Estimates, from a fitted model

# ML-estimated highest optical phonon frequency [cm⁻¹]; ML-estimated volume per atom [Å³]; ML-estimated characteristic Debye temperature [K]; ML-estimated bulk modulus B [GPa]
SrDy2MnO5 = 698, 13.7, 383, 132
PrCuSbS = 241, 22, 272, 83
P2CCl2 = 1289, 23, 190, 10.1
Mg0.9Sr0.1CuO2 = 607, 10.0, 550, 131
Ca2ZnWO6 = 833, 11.7, 436, 146
NbGe = 307, 16.6, 417, 171
C16Cl2N2Na8O2 = 2175, 14.9, 318, 26.0
Ba3Eu3B5O15 = 1218, 13.1, 355, 90
Nd1.52La0.48Sn2O7 = 718, 13.5, 485, 187
RbAuN2 = 1480, 22, 158, 22.8
Ce0.8Eu0.2O1.925 = 545, 13.5, 426, 187
Eu3AsCl3 = 208, 29, 215, 34.8
Cu2Te5 (Pnma, orthorhombic) = 182, 27, 192, 39.2
Pr2O2(GeN2) = 826, 15.9, 335, 121
Ba2FeTeSe6 = 264, 29, 184, 34.5
Nd2Sn2S7 = 346, 22, 293, 73